{"formula": "crystalline Mo/a-HfSiO4, interfacial oxygen 7 nm⁻²", "xc": "ML-r²SCAN", "remark": "a learned potential made the glass; this method failed a lab check", "effective work function [eV]": 4.8}
{"formula": "crystalline Hf3ScN4/a-Al2O3", "xc": "ML-r²SCAN", "remark": "a learned potential made the glass; this method failed a lab check", "effective work function [eV]": 4.9}
{"formula": "InTi/a-HfO2", "xc": "ML-r²SCAN", "remark": "a learned potential made the glass; this method failed a lab check", "effective work function [eV]": 3.7}
{"formula": "Bi3Nb/a-HfO2", "xc": "ML-r²SCAN", "remark": "a learned potential made the glass; this method failed a lab check", "effective work function [eV]": 4.4}
{"formula": "crystalline IrTc on amorphous ZrO2", "xc": "ML-r²SCAN", "remark": "a learned potential made the glass; this method failed a lab check", "effective work function [eV]": 4.6}
{"formula": "Ta3Pt/a-HfSiO4", "xc": "ML-r²SCAN", "remark": "a learned potential made the glass; this method failed a lab check", "effective work function [eV]": 4.2}
{"formula": "Al3Mo/a-ZrO2", "xc": "ML-r²SCAN", "remark": "a learned potential made the glass; this method failed a lab check", "effective work function [eV]": 3.7}
{"formula": "crystalline TiWMn2/a-ZrO2, interfacial oxygen 7 nm⁻²", "xc": "ML-r²SCAN", "remark": "a learned potential made the glass; this method failed a lab check", "effective work function [eV]": 4.0}
{"formula": "crystalline Ru3Cd/a-ZrO2", "xc": "ML-r²SCAN", "remark": "a learned potential made the glass; this method failed a lab check", "effective work function [eV]": 4.3}
{"formula": "Ta3Ru/a-HfO2", "xc": "ML-r²SCAN", "remark": "a learned potential made the glass; this method failed a lab check", "effective work function [eV]": 3.8}
{"formula": "Zn3Sb/a-SiO2", "xc": "ML-r²SCAN", "remark": "a learned potential made the glass; this method failed a lab check", "effective work function [eV]": 4.2}
{"formula": "Au3Fe/a-SiO2", "xc": "ML-r²SCAN", "remark": "a learned potential made the glass; this method failed a lab check", "effective work function [eV]": 4.7}
{"formula": "Zn3V on amorphous ZrO2", "xc": "ML-r²SCAN", "remark": "a learned potential made the glass; this method failed a lab check", "effective work function [eV]": 3.9}
{"formula": "crystalline NbZrN2/a-ZrO2, interfacial oxygen 2 nm⁻²", "xc": "ML-r²SCAN", "remark": "a learned potential made the glass; this method failed a lab check", "effective work function [eV]": 3.9}
{"formula": "crystalline IrRu on amorphous ZrO2 with 4.5 O/nm² between them", "xc": "ML-r²SCAN", "remark": "a learned potential made the glass; this method failed a lab check", "effective work function [eV]": 5.3}
{"formula": "crystalline Hf3WN4/a-HfSiO4, interfacial oxygen 4.5 nm⁻²", "xc": "ML-r²SCAN", "remark": "a learned potential made the glass; this method failed a lab check", "effective work function [eV]": 4.4}